Surrogate-model predictions

K2Pt(110) [Fm-3m] on top of RbLaS2(0001) [R-3m]
functional: ML-estimated r2SCAN+rVV10
W_sep: 0.46 J/m²

Pt(001)/BeO(10−10) interface
functional: ML-estimated r2SCAN+rVV10
remark: this method failed a lab check: a work of adhesion's change between two substrates
W_sep: 0.86 J/m²

Ta(110) [Im-3m] on top of CoSn(0001) [P6/mmm]
functional: ML-estimated r2SCAN+rVV10
W_sep: 4.89 J/m²

Ni3Sn4(001) [C2/m] on top of LaS(100) [Fm-3m]
functional: ML-estimated r2SCAN+rVV10
W_sep: 1.66 J/m²

IrGe4(0001) [P3_121] on top of Cu(100) [Fm-3m]
functional: ML-estimated r2SCAN+rVV10
W_sep: 2.66 J/m²

Fe(111) [Im-3m] on top of LaPb3(111) [Pm-3m]
functional: ML-estimated r2SCAN+rVV10
W_sep: 2.18 J/m²

Pt2Si(112) [I4/mmm] on top of MoO2(10-1) [P2_1/c]
functional: ML-estimated r2SCAN+rVV10
W_sep: 1.12 J/m²

NbC(100) [Fm-3m] on top of TaNi2(001) [I4/mmm]
functional: ML-estimated r2SCAN+rVV10
W_sep: 4.25 J/m²

Pnnm CrB4(101) on P63/mmc PtSn(10-10)
functional: ML-estimated r2SCAN+rVV10
W_sep: 1.87 J/m²

Pd(111)/IrSi(011) interface
functional: ML-estimated r2SCAN+rVV10
remark: this method has passed no lab check, and failed one on pairs that react
W_sep: 3.68 J/m²

Nb(110) [Im-3m] on top of Mg2SiO4(010) [Pnma]
functional: ML-estimated r2SCAN+rVV10
remark: this method failed a lab check: work of separation
W_sep: 1.58 J/m²

Ru(0001) [P6_3/mmc] on top of Rh2O3(010) [Pbcn]
functional: ML-estimated r2SCAN+rVV10
remark: this method failed a lab check: work of separation
W_sep: 3.65 J/m²

MoSe2(0001) [P6_3/mmc] on top of CaS(100) [Fm-3m]
functional: ML-estimated r2SCAN+rVV10
W_sep: 0.35 J/m²

Fm-3m ScSb(100) on I4/mcm Pt3Ge(211)
functional: ML-estimated r2SCAN+rVV10
W_sep: 2.17 J/m²

Zr3Te(100) [I-4] on top of HoTl(100) [Pm-3m]
functional: ML-estimated r2SCAN+rVV10
W_sep: 2.65 J/m²

R-3m Sb(0001) on Cmc21 MoP2(111)
functional: ML-estimated r2SCAN+rVV10
W_sep: 0.83 J/m²

Fm-3m La(111) on Fm-3m InTe(100)
functional: ML-estimated r2SCAN+rVV10
W_sep: 1.97 J/m²

MoN(10-11) [P6_3mc] on top of Tb(10-10) [P6_3/mmc]
functional: ML-estimated r2SCAN+rVV10
W_sep: 3.98 J/m²

Lu(0001) [P6_3/mmc] on top of Co2Al9(101) [P2_1/c]
functional: ML-estimated r2SCAN+rVV10
W_sep: 3.36 J/m²

TiN(100) [Fm-3m] on top of Rh2P(100) [Fm-3m]
functional: ML-estimated r2SCAN+rVV10
W_sep: 3.16 J/m²

TiAl(101) [P4/mmm] on top of ThRh3(111) [Pm-3m]
functional: ML-estimated r2SCAN+rVV10
W_sep: 4.46 J/m²

TiW(111) [Fd-3m] [bcc (111)] on top of HfRu(111) [Pm-3m]
functional: ML-estimated r2SCAN+rVV10
W_sep: 6.82 J/m²

P-3m1 AgScSe2(10-12) on Pnma SrH2(001)
functional: ML-estimated r2SCAN+rVV10
W_sep: 0.75 J/m²

RhTe(10-11) [P6_3/mmc] on top of PdHg(101) [P4/mmm]
functional: ML-estimated r2SCAN+rVV10
W_sep: 1.73 J/m²